(001)-oriented SrHf4N6 surface (#10) by ML-r2SCAN => ionization potential 1.43 eV
(10-1)-oriented Ba2SnTe3 surface (#12) by ML-r2SCAN => ionization potential 4.48 eV
(102)-oriented ZnAl2SiAs4 surface (#121) by ML-r2SCAN => ionization potential 5.41 eV
(001)-oriented Mg2CuO3 surface (#71) by ML-r2SCAN+U+rVV10 => ionization potential 4.65 eV